Estimates for ideal, clean interfaces

At the estimated r2SCAN+rVV10 level, CaCd2Sb2(0001) (P-3m1) on top of titanium dioxide (101) (P42/mnm) shows a work of separation W_sep of 0.51 J m⁻². According to estimated r2SCAN+rVV10, ThNi2(10-10) (P6/mmm) on top of tantalum hemicarbide (0001) (P-3m1) has a work of separation W_sep of 5.26 J m⁻². At the estimated r2SCAN+rVV10 level, Pm-3n Mo3Si(111) on P-3m1 CaMg2Sb2(0001) (remark: this method failed a lab check: work of separation) shows a work of separation W_sep of 2.05 J m⁻². According to estimated r2SCAN+rVV10, P63/mmc Pt2Si3(0001) on I4/mcm V5Si3(100) has a work of separation W_sep of 4.27 J m⁻². According to estimated r2SCAN+rVV10, P63/mmc Al5C3N(0001) on Pnma LaInO3(100) has a work of separation W_sep of 1.35 J m⁻². At the estimated r2SCAN+rVV10 level, titanium silicon carbide (0001) (P63/mmc) on top of Ba2TiSi2O8(110) (P4bm) (remark: this method failed a lab check: work of separation) shows a work of separation W_sep of 2.32 J m⁻². According to estimated r2SCAN+rVV10, Pm-3m ZrIr3(100) on P63/mmc Mg(0001) has a work of separation W_sep of 4.06 J m⁻². According to estimated r2SCAN+rVV10, TmTl(111) (Pm-3m) on top of beryllium aluminate (100) (Pnma) (remark: this method failed a lab check: work of separation) has a work of separation W_sep of 2.5 J m⁻². At the estimated r2SCAN+rVV10 level, BiTi8O7(010) (Cmmm) on top of copper diselenide (001) (Pnnm) shows a work of separation W_sep of 1.53 J m⁻². At the estimated r2SCAN+rVV10 level, I-42d MgSiAs2(101) on F-43m ScNiBi(100) shows a work of separation W_sep of 1.59 J m⁻². According to estimated r2SCAN+rVV10, I4/mmm Gd2BiO2(001) on Fm-3m Al(110) has a work of separation W_sep of 2.01 J m⁻². According to estimated r2SCAN+rVV10, Sb2TeSe2(0001) (R3m) on top of barium hexafluorogermanate (11-20) (R-3m) has a work of separation W_sep of 0.2 J m⁻².